Machine-learning estimates, not calculations

Calculations on tungsten hopping via vacancies in Al2O3 (space group R-3c) (corundum, on Al's site, paired with a vacancy of Al, charge 0) with ML-predicted HSE06 yield a migration barrier of 3.01 eV.
Calculations on the Ni_i defect directly beside Sr substituting for Si in diamond cubic Si (space group Fd-3m) with ML-predicted HSE06 yield a binding energy of the pair in charge state +1 of 0.88 eV.
Calculations on Be at an interstitial site with the Ti_Ga substitutional defect as its nearest neighbour in hexagonal GaN with ML-estimated HSE06 yield a binding energy at E_F = the valence band's top of -0.85 eV.
Calculations on migration of interstitial Nb in InGaZnO4 (space group P2/m) (ordered crystalline, charge +4) with ML-estimated r2SCAN yield a migration enthalpy of 1.49 eV.
With estimated HSE06, we obtain for interstitial Mn, q = +3 in MgO (space group Fm-3m) (rock-salt) a migration barrier of 1.17 eV.
With surrogate HSE06, we obtain for the first-neighbour pair formed by one Cl atom in place of a host O atom and a single Mg atom replacing La in rhombohedral LaAlO3 (space group R-3c) a pair binding energy for a Fermi level at the conduction band's bottom of 0.92 eV.
With ML-predicted HSE06, we obtain for a W atom occupying a Hf site beside Ba at a Hf site in HfO2 (space group Pca21) a complex binding energy for total charge -8 of -1.03 eV.
Calculations on a nearest-neighbor pair of Te substituting for Ge and a S atom occupying a Ge site in germanium with estimated HSE06 yield a binding energy of the neutral pair of 1.67 eV.
Calculations on a complex of La at a Si site and substitutional O on the Si sublattice in 4H-SiC (space group P63mc) with ML-HSE06 (remark: shallow levels aren't counted) yield a transition level above valence band (0/-1) of 1.59 eV.
With ML-estimated HSE06, we obtain for Cd in place of one Ge atom paired with substitutional Cu on the Ge sublattice in rutile GeO2 a binding energy of the neutral pair of 0.91 eV.
Calculations on Li on Mo's site next to Ti on Mo's site in bulk 2H-MoS2 with ML-HSE06 (remark: shallow levels aren't counted) yield a CBM-referenced depth of ε(-1/-2) of 0.75 eV.
With ML-r2SCAN, we obtain for Cd-site W with an adjacent Cd vacancy [+2] in CdTe (zinc-blende) a rate-limiting migration barrier of 1.82 eV.
Calculations on a K substitutional on Ga neighboring the vanadium interstitial in monoclinic gallium(III) oxide with ML-estimated HSE06 yield a binding energy (positive if they attract) (K_Ga(-1) + vanadium_i(+3) → K_Ga–vanadium_i(+2)) of 2.03 eV.
With ML-predicted r2SCAN, we obtain for interstitial Fe diffusion in ZnO (space group P63mc) (wurtzite, charge +2) an activation energy for migration of 0.77 eV.
With ML-predicted HSE06, we obtain for interstitial N next to interstitial vanadium (V, which isn't a vacancy) in hexagonal La2O3 (space group P-3m1) (remark: shallow levels aren't counted) a (2-/-) thermodynamic transition level below the conduction band edge of 0.5 eV.
Calculations on Nb on Si's site next to interstitial Fe in α-quartz SiO2 with estimated HSE06 (remark: shallow levels aren't counted) yield a +2/+1 ionization level above the VBM of 2.55 eV.
With ML-estimated HSE06, we obtain for As occupying one Ga site as a nearest neighbour of Ag on the Ga sublattice in ZB GaAs (remark: shallow levels aren't counted) a depth of the 0/-1 level below the CBM of 0.38 eV.
With ML-predicted HSE06, we obtain for substitutional Lu on the Zr site immediately neighbouring a single Zn atom replacing Zr in Hf0.5Zr0.5O2 in hafnia's polar orthorhombic form, with Hf and Zr in alternate (001) planes a complex binding energy, Lu_Zr(0) + Zn_Zr(+1) → Lu_Zr–Zn_Zr(+1) of 0.86 eV.
With ML-HSE06, we obtain for Nb in place of one Be atom next to a Na_i interstitial in wurtzite BeO a binding energy (positive if they attract) (Nb_Be(+1) + Na_i(+1) → Nb_Be–Na_i(+2)) of -0.53 eV.
With ML-predicted r2SCAN, we obtain for substitutional Te on the P sublattice diffusing with a P vacancy in the +2 charge state in InP (space group F-43m) (zinc-blende) an activation energy for migration of 2.48 eV.
Calculations on a Si atom occupying an In site next to a Cr atom at an interstitial site in bixbyite In2O3 (space group Ia-3) with ML-predicted HSE06 yield a binding energy of the complex formed via Si_In(+1) + Cr_i(+2) → Si_In–Cr_i(+3) of 0.23 eV.
With estimated HSE06, we obtain for Sc on Ce's site next to interstitial Be in ceria (CeO2) (remark: shallow levels aren't counted) a thermodynamic charge transition level (+2/+1) from the valence band of 0.51 eV.
With ML-predicted r2SCAN, we obtain for Ti(i) in charge state +1 in SnO (space group P4/nmm) (tetragonal) an energy barrier for diffusion (excluding formation) of 1.1 eV.
With ML-estimated HSE06, we obtain for a complex of Ga replacing an Al atom and a Mo atom occupying an Al site in 2H-AlN (remark: shallow levels aren't counted) a transition level above valence band (+1/0) of 3.39 eV.